# Estimates from a network trained on simulations for real and hypothetical materials (not calculations)

## As1 F1 Pb1 (P21, #4)
ML-r²SCAN and PBEsol+U results
highest polar longitudinal frequency: 363 cm-1